These calculated values have been blurred a little, so none is exact.

For a system consisting of Se for Si in plane 4 (site 1, with 1 Ge and 3 Si as neighbours) at a contact of amorphous Ti0.33(Si,Ge)0.67 on Si0.5Ge0.5, sample 4, the approximate r2SCAN (VASP, unrelaxed) electron barrier height shift is about -0.39 eV.
The approximate HSE06 number for the binding energy (energy cost of separating the pair) for neutral pair from neutral constituents of the (F_i + F_i) complex in fluorite CaF2 is about 0.0 eV.
Approximate HSE06 | Al on Hf's site next to Al on Hf's site in HfO2 (Pca21) (remark: the host may rearrange around Al_Hf–Al_Hf(0)) | binding energy (energy cost of separating the pair) for neutral pair from neutral constituents | about 0.89 eV
In approximate HSE06, the ΔEm for 3D migration associated with the O–vacancy pair moving on the C sublattice in diamond-cubic C (Fd-3m, q = -1, unpaired electrons: 3) (remark: The lowest form's or the saddle's largest moves, in the smaller cell and then in HSE06, add up to over 0.8 Å, so HSE06's value is less sure; If the spin changes on the way, to 1 unpaired electrons, the barrier in r2SCAN could be as low as 4.81 eV; If the spin changes on the way, to 1 unpaired electrons, the barrier in HSE06 could be as low as 5.16 eV) is 4.86 eV.
